Estimates for ideal, clean interfaces

With ML-estimated r2SCAN+rVV10, we obtain for LaCd(110) [Pm-3m]/SrIn2O4(100) [Pnma] (remark: this method failed a lab check: work of separation) an ideal work of separation (W_sep) of 3.09 J/m^2.

With ML-estimated r2SCAN+rVV10, we obtain for ScVO4(100) [I4_1/amd]/MoTe2(0001) [P6_3/mmc] an ideal work of separation (W_sep) of 0.35 J/m^2.

Calculations on Fm-3m PtSn2(110) on P63/mmc Ti2AlN(0001) with ML-estimated r2SCAN+rVV10 yield an ideal work of separation (W_sep) of 3.27 J/m^2.

Calculations on Be(0001) on top of AlF3(10−10) with ML-estimated r2SCAN+rVV10 (remark: this method failed a lab check: a work of adhesion's change between two substrates) yield a separation work of 0.47 J/m^2.